Formula	Symmetry	Theory	Remark	Result
CoV2O6 (cobalt metavanadate)	C2/m	ML-r2SCAN and HSE06	-	electronic permittivity 5.2
Ca2MgMoO6	C2/m	ML-r2SCAN meta-GGA	-	mean electron effective mass 1.6 m_e
GaAs/ZnSTe (Te content 56.25%) heterojunction, pseudomorphic on GaAs(001)	-	ML-HSE06+SOC	this method failed a lab check	electron barrier from the first layer into the second 0.5 eV
Ti8PdSi2Bi4	Pmm2	ML-r2SCAN meta-GGA	-	formation energy -0.4 eV/atom
Ti6PtSn	P-6m2	ML-DFT (PBEsol)	-	shear modulus 45 GPa
amorphous hafnium strontium oxide (Sr/(Hf+Sr) = 0.23)	-	ML-r2SCAN meta-GGA	a learned potential made the glass	static dielectric constant 17
Nb3FeB7	Cmcm	ML-PBEsol+SOC	-	phonon-limited resistivity at 300 K 29 μΩ cm
NiGaSn	F-43m	ML-r2SCAN meta-GGA	-	formation energy -0.2 eV/atom
Cd3TaAs3O	Pnma	ML-r2SCAN meta-GGA	-	hole mass 0.5 m_e
MgCo4O8	C2/m	ML-r2SCAN+U	-	estimated band gap 1.4 eV
SrMgSi2O6	C2	ML-r2SCAN meta-GGA	without LO-TO splitting	highest zone-center phonon frequency 1045 cm-1
I41/a SrZnF4(001) on Fm-3m CeO2(111)	-	ML-r2SCAN+rVV10	this method failed a lab check	work of separation 1.2 J/m²